{"formula": "Sr-Pd-Sn-Bi compound Sr₃PdSn₃Bi₂", "sg": "P-62m", "xc": "ML-r²SCAN+rVV10", "spectral width of the hyperbolic regime [eV]": 0.000}
{"formula": "Nb2Ga2Fe6MoW", "sg": "P4/mmm", "xc": "ML-r2SCAN", "interband ε2 at 3 eV": 21.7}
{"formula": "AgYSrTe₂O", "sg": "Cmcm", "xc": "ML-r²SCAN+rVV10", "predicted band gap volume deformation potential [eV]": 2.09}
{"formula": "Si₁₃H₁₄FIP₂", "sg": "P-1", "xc": "ML-r²SCAN+rVV10", "predicted band-gap energy (incl. SOC) [eV]": 2.44}
{"formula": "Sr₃Y₄O₉ (strontium yttrium oxide)", "sg": "R32", "xc": "ML-r2SCAN", "maximum thickness-shear-mode (TSM) coupling coefficient k² [%]": 0.3}
{"formula": "Na₃Sr₂TaO₆ (sodium strontium tantalum oxide)", "sg": "Fddd", "xc": "ML-r²SCAN shifted to the HSE06 gap", "n at 589 nm": 1.84}
{"formula": "V₃Se₄ (vanadium selenide)", "sg": "C2/m", "xc": "ML-r2SCAN", "33 component of the elastic stiffness tensor in Voigt notation [GPa]": 141}
{"formula": "rubidium peroxide", "sg": "Cmce", "case": "at 300 K", "xc": "ML-r2SCAN", "κL at 100 nm grain size [W/(m·K)]": 1.54}
{"formula": "GaBiO3", "sg": "R32", "xc": "ML-r2SCAN", "αe [Å³ per formula unit]": 9.3}
{"formula": "Fr4PuO5", "sg": "I4", "xc": "ML-r²SCAN+U", "magnetic energy difference ΔE = E_other − EFM (lowest-energy other order) [meV per magnetic atom]": -1}
{"formula": "ZnWGd₂As₂O₂", "sg": "P-4m2", "xc": "ML-r2SCAN", "interband ε2 at 1 eV": 6.1}
{"formula": "Hf₂GeH₂", "sg": "Immm", "xc": "ML-r2SCAN", "Poisson ratio": 0.287}
{"formula": "Ni₂RhTe₆ (nickel rhodium telluride)", "sg": "Cm", "xc": "ML-r²SCAN+rVV10", "C_abs/V of a small sphere in water (400–700 nm) [μm²/μm³]": 17.5}
{"formula": "Co-Al-Sn compound Co₂AlSn₂", "sg": "P-3m1", "xc": "ML-r2SCAN", "DOS at EF with SOC [per eV per atom]": 0.310}
{"formula": "Zr-Co compound Zr₅Co₆", "sg": "Cmmm", "xc": "ML-r2SCAN", "magnetic moment [μ_B/atom]": 0.001}
{"formula": "AgZnInS₃ (silver zinc indium sulfide)", "sg": "Cm", "xc": "ML-r2SCAN", "maximum thin-film energy harvesting figure of merit [GPa]": 1.35}
{"formula": "CeHfO₄ (cerium hafnium oxide)", "sg": "P2₁/c", "xc": "ML-r²SCAN+U and HSE06", "ionic permittivity": 26.2}
{"formula": "Fe-Ru-Cu compound FeRu₄Cu", "sg": "Cmmm", "xc": "ML-r2SCAN", "spin polarisation at the Fermi level [%]": -2}
{"formula": "Sc₃LaO (scandium lanthanum oxide)", "sg": "C2/m", "xc": "ML-r2SCAN", "interband ε2 at 0.5 eV": 59}
{"formula": "LaV₃O₉ (lanthanum vanadium oxide)", "sg": "P2₁/m", "case": "substitutional Sn impurity at the vanadium site (Sn_V)", "xc": "ML-r²SCAN with HSE06 band edges", "remark": "further charges may be stable", "transition level ε(1−/0) measured down from the CBM [eV]": 2.53}
{"formula": "Ti₃VN₄ (titanium vanadium nitride)", "sg": "Pm-3m", "case": "neutral missing vanadium atom (Va_V), V-rich", "xc": "ML-r2SCAN", "unrelaxed E_form [eV]": 2.74}
{"formula": "Tm-In compound TmIn₃", "sg": "Pmmn", "xc": "ML-r2SCAN", "speed of longitudinal sound waves [km s⁻¹]": 3.43}
{"formula": "KPrMgCdS4", "sg": "P3m1", "xc": "ML-HSE06+D3", "cell volume per atom [A^3/atom]": 24.6}
{"formula": "Mg2AuZn", "sg": "P21/m", "xc": "ML-r2SCAN", "reflectance at 450 nm [%]": 73.9}
{"formula": "LiTa₂IrO₆ (lithium tantalum iridium oxide)", "sg": "R3", "xc": "ML-r2SCAN", "conduction-band effective mass along c [m_0]": 1.61}
{"formula": "Ca-Ce-Ir compound CaCe₂Ir₃", "sg": "P4/mmm", "xc": "ML-r2SCAN", "cohesive energy [eV/atom]": 5.93}
{"formula": "CrRuP₂ (chromium ruthenium phosphide)", "sg": "Cmc2₁", "xc": "ML-r2SCAN", "reflectance at 650 nm [%]": 49.5}
{"formula": "Sr₄LiGe₃ (strontium lithium germanide)", "sg": "I4/mcm", "xc": "ML-r2SCAN", "ρ0λ product [×10⁻¹⁶ Ω m²]": 48.6}
{"formula": "SrCo2P2N", "sg": "I4/mmm", "xc": "ML-r2SCAN", "visible light transmittance of a 10 nm film [%]": 47.6}
{"formula": "Ba-Pt-Sr-Bi compound Ba₂Pt₃SrBi₄", "sg": "P-4m2", "xc": "ML-r²SCAN+rVV10", "αs (opaque sample) [%]": 51.7}
{"formula": "InCu₂BSe₄", "sg": "I-42m", "xc": "ML-r2SCAN", "maximum thin-film energy harvesting figure of merit [GPa]": 0.18}
{"formula": "Bi₃Li₅Sb₂S₁₀", "sg": "C2", "xc": "ML-r²SCAN shifted to the HSE06 gap", "direct absorption onset at α = 10 μm⁻¹ [eV]": 2.56}